{"formula": "La3ZnInAu", "sg": "P-3m1", "xc": "ML-r2SCAN meta-GGA", "rigidity modulus [GPa]": 18.9}
{"formula": "orthorhombic ordered Mg₀.₅Hg₀.₅Te", "sg": "Pmn2₁", "case": "mercury interstitial (Hgᵢ)", "xc": "ML-r2SCAN+rVV10 with HSE06 band edges", "remark": "further charges may be stable", "E(+1/0) - E_VBM [eV]": 0.97}
{"formula": "orthorhombic ordered BaZrSe₀.₅S₂.₅", "sg": "Pmc2₁", "xc": "ML-r2SCAN and r2SCAN+rVV10", "total (electronic + ionic) dielectric constant": 52.6}
{"formula": "Pm-3m RbGeI3(100) on P4/mmm SrNb4O6(001)", "xc": "ML-r2SCAN+rVV10", "remark": "this method failed a lab check", "ideal work of separation [J/m²]": 0.83}
{"formula": "non-crystalline Fe₀.₈₆B₀.₀₉W₀.₀₅", "xc": "ML-r2SCAN meta-GGA", "remark": "a learned potential made the glass", "formation energy [eV/atom]": 0.14}
{"formula": "monoclinic AuLaSrSe₃", "sg": "P2₁/m", "xc": "ML-r2SCAN+rVV10", "effective mass of holes [m₀]": 0.74}
{"formula": "monoclinic Nb₂₅Sr₄O₄₀", "sg": "P2/m", "xc": "ML-r2SCAN meta-GGA", "estimated energy gap [eV]": 0.00}
{"formula": "(1 0 0) cubic Cs₃CoN₆O₁₂ surface", "sg": "Fm3̄", "case": "from the bulk band edges", "xc": "ML-r2SCAN+U", "E_vac − E_VBM [eV]": 5.77}
{"formula": "interface between Re(0001) and litharge-structured PbO(001)", "xc": "ML-r2SCAN+rVV10 with HSE06 band edges", "electron Schottky barrier [eV]": 0.61}
{"formula": "RhAs2", "sg": "P21/c", "case": "neutral Rh vacancy, Rh-rich", "xc": "ML-r2SCAN meta-GGA", "energy of formation [eV]": 4.41}
{"formula": "TiSe3O8", "sg": "Ia-3", "case": "Ti and Se on each other's sites, charge: 0", "xc": "ML-r2SCAN meta-GGA", "antisite pair formation energy (nearby sites) [eV]": 1.82}
{"formula": "trigonal NiMnRb₂H₆", "sg": "P3̄m1", "xc": "ML-HSE06 hybrid DFT", "estimated energy gap [eV]": 2.37}
{"formula": "Tl4GeSiSe6", "sg": "P1", "xc": "ML-HSE06 hybrid DFT", "estimated energy gap [eV]": 1.83}
{"formula": "orthorhombic Cu₂BaAsSe", "sg": "Pnma", "xc": "ML-DD-RSH-CAM with spin-orbit coupling", "estimated energy gap [eV]": 0.67}
{"formula": "(1 3 0) orthorhombic Al₂S₃ surface", "sg": "Imm2", "case": "from the bulk band edges", "xc": "ML-HSE06 hybrid DFT", "E_vac − E_VBM [eV]": 6.97}
{"formula": "(1 0 0) cubic Ir₅Ni₂₄ surface", "sg": "I4̄3m", "xc": "ML-r2SCAN meta-GGA", "WF [eV]": 4.88}